Properties predicted by machine learning for real and hypothetical materials (not simulated directly)

NiY$_2$Sb$_4$ (P$\bar{4}$m2), (111) surface plane; ML-r²SCAN+rVV10; surface energy 1.0 J/m2
iron tungstate (P2/c), (11$\bar{1}$) surface plane; ML-r²SCAN+rVV10; ionization energy 5.0 eV
In0.8125Ga0.1875As/Al0.875Ga0.125As0.6875Sb0.3125 on InP(001); ML-HSE06 with spin–orbit coupling (remark: this method failed a lab check); hole barrier from the first layer into the second 0.1 eV
cubic SiGe (110)/tetragonal BaWO$_4$ (001) junction; ML-r²SCAN+rVV10 (remark: this method failed a lab check); work of separation 0.8 J/m²